Estimates for ideal, clean interfaces

Calculations on Rh(001) on BiOCl(001) (matlockite structure) with surrogate r2SCAN+rVV10 (remark: this method failed a lab check: a work of adhesion's change between two substrates) yield an ideal work of separation (W_sep) of 0.78 J/m2.